crystal  symmetry  theory  ε(0)
Fe2Sn2Mo2Se13  P1  ML-r2SCAN+rVV10  13.9
Ag<sub>2</sub>TiS<sub>3</sub>  R-3  ML-hybrid DFT (HSE06)  37.4
NbB<sub>5</sub>O<sub>10</sub>  P2<sub>1</sub>/c  ML-r2SCAN and HSE06  5.46
BaAl<sub>2</sub>TeO<sub>6</sub>  Pc  ML-DFT (r2SCAN)  11.6
CuTiO3  P-1  ML-r2SCAN and HSE06  20.0
CsRbThO<sub>3</sub>  P-1  ML-DFT (r2SCAN)  13.0
Th<sub>2</sub>Fe<sub>3</sub>GeS<sub>6</sub>O<sub>3</sub>F<sub>3</sub>  Amm2  ML-r2SCAN+U and HSE06  18.9
HfSnW4Au12O32  C2  ML-r2SCAN+U and PBEsol+U  13.8
Ba<sub>2</sub>CoF<sub>6</sub>  I4/mmm  ML-r2SCAN+U and HSE06  12.5
Mg<sub>2</sub>Ti(CN<sub>2</sub>)N<sub>2</sub>  P222  ML-DFT (r2SCAN)  12.0
Ac<sub>2</sub>O(CN<sub>2</sub>)<sub>2</sub>  C2/c  ML-r2SCAN+U  13.2
Cs<sub>4</sub>Rb<sub>2</sub>Mg<sub>9</sub>Te<sub>12</sub>  P1  ML-r2SCAN+rVV10  9.0
Al<sub>3</sub>CuBiPN<sub>14</sub>  R3  ML-r2SCAN and r2SCAN+rVV10  12.6
CuAlAs<sub>2</sub>Se<sub>6</sub>  R3  ML-r2SCAN and r2SCAN+rVV10  13.0
Cs2EuBrOF2  P-1, #2  ML-r2SCAN and HSE06  8.8
CuLi$_2$TaTe$_4$  P$\bar{4}$2m  ML-r2SCAN and HSE06  5.52
KFe(SO4)F·2H2O  P21/m  ML-r2SCAN+U and HSE06  6.7
Rb<sub>3</sub>Ra<sub>2</sub>NpSb<sub>3</sub>Se<sub>6</sub>S<sub>6</sub>  Pnma  ML-r2SCAN and r2SCAN+rVV10  13.5
TlScVCl<sub>6</sub>  P321  ML-r2SCAN+rVV10 and HSE06  7.6
BiIn<sub>2</sub>GaS<sub>6</sub>  P2<sub>1</sub>/m  ML-r2SCAN and r2SCAN+rVV10  18.0
LiSn2As3  P21/c  ML-r2SCAN and r2SCAN+rVV10  15.6
KEu<sub>2</sub>Zn<sub>2</sub>Co<sub>2</sub>H<sub>9</sub>  C222<sub>1</sub>  ML-DFT (r2SCAN)  15.6
Li<sub>2</sub>ZnGeO<sub>4</sub> (lithium zinc germanate)  Pc  ML-r2SCAN+rVV10  6.6
Cs<sub>2</sub>TeSe<sub>4</sub>  C2/m  ML-r2SCAN and r2SCAN+rVV10  12.0
Mg<sub>5</sub>Zr<sub>2</sub>Nb<sub>6</sub>O<sub>24</sub>  P-1  ML-r2SCANh  23.3
SrH12WC21N4  P1  ML-DFT (r2SCAN)  6.26
LuNd3O6  C2  ML-DFT (r2SCAN)  13.7
KLaSiSe<sub>4</sub>  P2<sub>1</sub>  ML-r2SCAN and r2SCAN+rVV10  10.4
Sn2GeS6  P-31m  ML-r2SCAN and r2SCAN+rVV10  14.4
LiTmSiO<sub>4</sub>  Pnma  ML-DFT (r2SCAN)  10.5
Ba<sub>8</sub>In<sub>8</sub>O<sub>19</sub>  Cm  ML-r2SCAN and HSE06  16.0
Bi<sub>2</sub>Mo<sub>2</sub>W<sub>2</sub>O<sub>15</sub>  Aea2  ML-r2SCAN+U+rVV10, with HSE06's ε∞  26.6